- Ga8AgBi7O23 [P1], (1 1 -1) surface plane, from the bulk band edges: ML-r2SCAN IP 5.78 eV
- LiBe2AlS4 [I-42m], (1 1 0) surface plane, from the bulk band edges: ML-r2SCAN IP 6.61 eV
- TiOF2 [Immm], (001) surface, from the bulk band edges: ML-r2SCAN+rVV10 IP 9.38 eV
- As2O2S [C2/m], (0 0 1) surface plane, from the bulk band edges: ML-HSE06 IP 5.95 eV
- Sc2TiSnO6 [P-31c], (0001) surface, from the bulk band edges: ML-r2SCAN IP 5.00 eV
- SrCaAuSb [F-43m], (1 1 0) surface plane, from the bulk band edges: ML-r2SCAN+rVV10 IP 3.21 eV
- YPO4 [I41/amd], (1 0 1) surface plane, from the bulk band edges: ML-HSE06 IP 6.36 eV
- MgAl2F8 [P21/c], (21-2) surface, from the bulk band edges: ML-r2SCAN IP 10.94 eV